Learned estimates of DFT results for possibly hypothetical materials (not first-principles results)

crystal & symmetry & system & functional & remark & result \\
\hline
interface of ZnCdSe (Zn fraction 0.1875) with Al0.3125Ga0.6875As0.6875Sb0.3125, pseudomorphic on Zn0.625Cd0.375Se(001) & - & - & ML-HSE06 + spin-orbit coupling & this method failed a lab check & conduction band step from Zn0.1875Cd0.8125Se to Al0.3125Ga0.6875As0.6875Sb0.3125 0.74 eV \\
Bi2O2Se & No. 15 & Sn_Bi, in the growth that favours it most & ML-r2SCAN+rVV10 with HSE06 band edges & further charges may be stable & defect formation energy at mid-gap 1.32 eV \\
Rh6Mg5P & No. 71 & - & ML-r2SCAN+rVV10 & - & G 78 GPa \\
Sb dissolved in Cu at 850 K & - & - & ML-r²SCAN & - & free energy of solute segregation to grain boundaries -0.71 eV \\
AlSmSF4 & No. 63 & - & ML-r2SCAN+rVV10 & - & electron band mass 0.83 m_0 \\
Ba5O3S2 & No. 71 & - & ML-r2SCAN+rVV10 & - & predicted band-gap energy 2.33 eV \\
Au4La & No. 139 & - & ML-r²SCAN & - & Drude plasma frequency 5.03 eV \\
W3Re on amorphous HfO2 & - & - & ML-r²SCAN & a learned potential made the glass; this method failed a lab check & WF_eff 3.90 eV \\
Au3Dy3Sb4 & No. 220 & Dy vacancy (V_Dy) diffusion, path: the easiest & ML-r2SCAN on a learned potential's paths & - & migration barrier 2.03 eV \\
Mg2Ir3FeSi4 & P-4m2 & - & ML-r²SCAN & - & G 45.2 GPa \\
CuGaS2(101) [I-42d] with a PbSe(100) [Fm-3m] overlayer & - & - & ML-r2SCAN+rVV10 with HSE06 band edges & - & valence band step from CuGaS2 to PbSe 0.54 eV \\
MgSiN2 & P1 & Si and Mg on each other's sites, charge: 0 & ML-r²SCAN & - & site-exchange energy for two neighboring atoms 2.90 eV \\
amorphous 31.5La2O3–26Y2O3–29.9SiO2–12.6SrO (mol%) & - & - & ML-r²SCAN & a learned potential made the glass & predicted energy gap including band tails 4.12 eV \\
a-Ga0.6Er0.4O1.09As0.27/GaN interface & - & - & ML-r2SCAN with hybrid band edges & a learned potential made the glass; this method failed a lab check; 4f levels left out & electron tunneling barrier 0.70 eV \\
interface of InAlP (In fraction 0.5625) with AlGaAs (Al fraction 0.4375), pseudomorphic on Si0.5Ge0.5(001) & - & - & ML-HSE06 + spin-orbit coupling & this method failed a lab check & valence band step from Al0.4375Ga0.5625As to In0.5625Al0.4375P -0.45 eV \\
a-Tm0.9Si0.1O1.55/InGaAs2 interface & - & - & ML-r2SCAN with hybrid band edges & a learned potential made the glass; this method failed a lab check; 4f levels left out & electron tunneling barrier 2.85 eV \\